formula  space group  case  method  remark  result
Sr2GeTe  P63/mmc  -  ML-DFT (r2SCAN)  without LO-TO splitting  highest optical phonon frequency at Γ 187 cm-1
BaZnSF  P21  N on F's site  ML-hybrid DFT (HSE06)  further charges may be stable  acceptor ionization energy (0/-) 0.6 eV
KTaxNb1−xO3 (x = 0.25)–Ca0.5Pb0.5Hf0.5Ti0.5O3 heterointerface (substrate: SrTiO3(001))  -  -  an ML model of a dielectric-dependent hybrid with spin–orbit coupling  this method failed a lab check  valence band offset of the first layer with respect to the second layer -1.4 eV
YVO4 (yttrium vanadate)  I4_1/a, tetragonal  In_Y defect  ML-hybrid DFT (HSE06)  further charges may be stable  acceptor ionization energy (0/-) 3.9 eV
Ge1−xSnx (x = 0.125)–InP heterointerface (substrate: InP(001))  -  -  ML-HSE06 with spin–orbit coupling  this method failed a lab check  conduction band offset of the second layer with respect to the first layer 0.3 eV
Sr3Te2O9  P6_3/mmc, hexagonal  Ge_Te defect  an ML model of the study of a defect (r2SCAN, against HSE06's band edges, with one trapped carrier's self-interaction removed)  further charges may be stable  E_form (mid-gap Fermi level, growth conditions favoring the defect) 2.8 eV
amorphous Si78C11N11 at 2.450 g/cm³  -  -  ML-DFT (r2SCAN)  a learned potential made the glass  static dielectric constant 17
MgRhTeO6  P-31c, trigonal  -  ML-DFT (r2SCAN)  -  electrical resistivity at 300 K 75 μΩ cm
amorphous Ta0.7Sc0.3O2.2 on GaN  -  -  ML-r2SCAN with hybrid band edges  a learned potential made the glass; this method failed a lab check  conduction band offset (barrier for electrons) 1.5 eV
Cs3KHf2O6  Pmc2_1, orthorhombic  -  ML-DFT (r2SCAN)  -  G 17 GPa
amorphous Si92Ta6Sc2 oxynitride with 20% N  -  -  an ML model of a learned potential  -  mass density ρm 2.8 g/cm3
TaS2/1L TiS3  -  -  ML-r2SCAN+rVV10 with HSE06 band edges  this method failed a lab check  n-type Schottky barrier 0.9 eV
Fe2Pd6Ga  Fmmm, orthorhombic  -  ML-DFT (r2SCAN)  -  ħω_p 5.3 eV
Fm-3m TaC(100) on P63/mmc Tc(0001), fit 3  -  -  ML-r2SCAN+rVV10  this method failed a lab check  ideal work of separation (W_sep) 3.6 J/m²
KAu(IO3)4  P1, triclinic  absolute temperature 300 K  ML-DFT (r2SCAN)  -  lattice contribution to thermal conductivity in the isotopically pure limit 1.0 W/m·K
Sc3HfC2S2  P3m1, trigonal  -  ML-DFT-PBEsol  -  predicted band-gap energy 0.0 eV
Ni (111)/1L HfSe2  -  -  ML-r2SCAN+rVV10 with HSE06 band edges  this method failed a lab check  n-type Schottky barrier 0.2 eV
Sr2As3Cl  C2/c, monoclinic  -  ML-r2SCAN+rVV10  -  effective mass of holes 1.0 m0
Al0.1875Ga0.8125Sb/Zn0.5625Cd0.4375Te on Al0.125Ga0.875Sb(001)  -  -  ML-HSE06 with spin–orbit coupling  this method failed a lab check  conduction band offset of the second layer with respect to the first layer 0.2 eV
LiNaPa2S6  R3, rhombohedral  -  ML-DFT (r2SCAN)  -  effective mass of holes 2.6 m0
Ru4Ge  C2/m  (112) surface  ML-DFT (r2SCAN)  -  specific surface energy 2.0 J/m²
InGeAsO6  P312, trigonal  neutral V_O defect, O-rich regime  ML-hybrid DFT (HSE06)  -  ΔEf 4.1 eV
Zn2HfGeO6  P2_1/c, monoclinic  (11-3) facet, from the bulk band edges  ML-r2SCAN+rVV10  -  valence band maximum below the vacuum level 7.5 eV
K2(NO3)(N3)  P-421m  -  ML-r2SCAN+rVV10  -  effective mass of holes 13 m0
Co2FeAl (111) on top of La2O2Te (103)  -  -  ML-r2SCAN+rVV10 with HSE06 band edges  this method failed a lab check  n-type Schottky barrier 1.1 eV
amorphous Ge28Se61S11 (at.%)  -  -  ML-r2SCAN+rVV10  a learned potential made the glass  material density 3.9 g/cm3
amorphous SiO2–Y2O3–Ta2O5 (87.6 mol% SiO2, 7.9 mol% Y2O3, 4.5 mol% Ta2O5)  -  -  an ML model of a learned potential  -  mass density ρm 3.0 g/cm3
amorphous HfO2–La2O3–Al2O3 (60.1 mol% HfO2, 21 mol% La2O3, 18.9 mol% Al2O3)  -  -  ML-DFT (r2SCAN)  a learned potential made the glass  static dielectric constant 18
crystalline W3IrC4/Al2O3 interface, with 4.5 O/nm² at the interface  -  -  ML-DFT (r2SCAN)  a learned potential made the glass  unrelaxed work of separation 2.4 J/m²
InxGa1−xN (x = 0.0625)–CdxZn1−xO (x = 0.25) heterointerface (substrate: ZnO(0001))  -  -  ML-HSE06 with spin–orbit coupling  this method failed a lab check  conduction band offset of the second layer with respect to the first layer -0.7 eV
amorphous Ta71As29 oxide  -  -  ML-DFT (r2SCAN)  a learned potential made the glass  predicted energy gap including band tails 3.6 eV
B6In2O11  P2_1, monoclinic  -  ML-DFT (r2SCAN)  -  predicted band-gap energy 2.9 eV